formula	symmetry	functional	remark	result
film of R3̄c InF₃(011̄2) on Fd3̄m Ge(110)	-	ML-r2SCAN+rVV10 with HSE06 band edges	-	valence band lineup (InF₃ measured from Ge) -5.83 eV
tetragonal Nb₂RhB₂	P4/mnc	ML-DFT-r2SCAN	-	formation energy per atom -0.71 eV/atom
orthorhombic Pd₃Au₂Ga	Cmmm	ML-DFT-r2SCAN	-	formation energy per atom -0.34 eV/atom
amorphous Se₀.₇₄Ge₀.₁₉As₀.₀₇	-	ML-r2SCAN+D3	a learned potential made the glass	formation energy E_f -0.10 eV/atom